| crystal | symmetry | theory | smallest vertical gap relative to the band gap Eg, both from DD-r2SCANH [eV] |
|---|---|---|---|
| ScLa(BO3)2 | R-3, No. 148 | ML-DD-r²SCANH with spin-orbit coupling | 0.03 |
| K3YAc2O6 | C2/m, No. 12 | ML-DD-r²SCANH with spin-orbit coupling | 0.03 |
| Na2AgSb | Cmcm, No. 63 | ML-DD-r²SCANH with spin-orbit coupling | 0.18 |
| KCrBr4 | I4_1/a, No. 88 | ML-DD-r²SCANH with spin-orbit coupling | 0.01 |
| Ba3TiGeO7 | I4mm, No. 107 | ML-DD-r²SCANH with spin-orbit coupling | 0.23 |
| Li2CdSnS4 | I-42m, No. 121 | ML-DD-r²SCANH with spin-orbit coupling | 0.00 |
| BaGeO2 | C2/c, No. 15 | ML-DD-r²SCANH with spin-orbit coupling | 0.04 |
| Li2Ba2Mg2GeTe3 | Pm | ML-DD-r²SCANH with spin-orbit coupling | 0.12 |
| Ti3VO8 | P-43m, No. 215 | ML-DD-r²SCANH with spin-orbit coupling | 0.05 |
| molybdomenite (lead selenite) | - | ML-DD-r²SCANH with spin-orbit coupling | 0.07 |
| GeSb4Se8 | F-43m, No. 216 | ML-DD-r²SCANH with spin-orbit coupling | 0.45 |
| thallium antimony sulfide (TlSbS2) | C2/c, No. 15 | ML-DD-r²SCANH with spin-orbit coupling | 0.20 |
| Ta4V4Se15O5 | P21 | ML-DD-r²SCANH with spin-orbit coupling | 0.04 |
| Na3Bi2V3O12 | C2/c, No. 15 | ML-DD-r²SCANH with spin-orbit coupling | 0.02 |
| Mg3Ga2As2Se2Te | Pmn21 | ML-DD-r²SCANH with spin-orbit coupling | 0.00 |
| RbScCr2O8 | C2/m, No. 12 | ML-DD-r²SCANH with spin-orbit coupling | 0.03 |